Estimates, from a fitted model

# ML-estimated highest zone-center phonon frequency [cm⁻¹]; ML-estimated average volume per atom [Å³]; ML-estimated bulk modulus [GPa]; ML-estimated formation enthalpy [eV atom⁻¹]
KCuAs3O9: 1000 13.89 43.1 -1.5
K1.99Na0.01O2: 772 19.04 35.8 -1.3
YbO2: 635 12.00 177 -3.2
CuYbEuS3 [#63]: 292 21.3 59 -1.8
Cd0.102Cr0.918Br2: 292 27.0 20.7 -1.0
AgBiBr18K6Te2: 217 34.1 15.4 -1.1
VLa2O4: 608 13.98 128 -3.4
Lu6WSe12 [R-3]: 245 24.8 58 -1.6
RbTaGa2O6 [Pmn21]: 917 14.34 93 -2.5
Yb2Ru2S7: 394 18.26 95 -1.2
ZrNbVSO6: 936 15.85 81 -2.7
AlAs0.3P0.7: 444 21.1 85 -0.76
Bi2Mg2La: 233 31.2 40.9 -0.67
Mg(PO3)2 [P21]: 1255 11.86 68 -2.7
K3Nb6O11: 677 13.51 144 -2.6
Nb2Cu4O9: 840 11.94 91 -1.8
NaIrV2: 342 16.18 112 -0.15
AlDy3O: 388 20.9 90 -1.5
KCdICO3: 1451 20.0 32.3 -1.6
BrMnO: 676 19.10 30.1 -1.5
Mg2CaP2: 321 21.7 58 -1.1
La0.02Eu0.98FeO3: 636 11.59 171 -2.7
Pb0.368Ge0.032Sn0.4In0.2Te: 54.7 32.2 37.1 -0.34
CaO2: 897 12.15 109 -2.3
EuNaO2: 456 14.39 90 -2.8
WH: 1210 8.97 258 0.12